Surrogate-model predictions

ML-r2SCAN+rVV10 predicts that ilmenite-type CaSnO3(01-12) with an Ir(100) overlayer (remark: this method failed a lab check: work of separation) has an interfacial work of separation of 1.9 J m-2.

ML-r2SCAN+rVV10 gives I4/mcm CuAl2(110) on R-3m Ba3As2O8(0001) (remark: this method failed a lab check: work of separation) an interfacial work of separation of 0.8 J m-2.